# A fitted model's guesses for materials that may not exist (not simulated directly)

compound, symmetry, theory, ΔHf [eV atom⁻¹]
monoclinic Ni9O10, C2/m, ML-r2SCAN+U, -1.14